ML estimates for possibly hypothetical materials.

Ba2Ga7C (P-1) | ML-r²SCAN | universal anisotropy index: 0.49
Ba2Sb2O7 (Imma) | ML-r²SCAN | universal anisotropy index: 0.151
TmB2C2 (P4/mbm) | ML-r²SCAN | universal anisotropy index: 1.26
AgZn2GaTe4 (I-42m) | ML-r2SCAN+rVV10 | universal anisotropy index: 0.72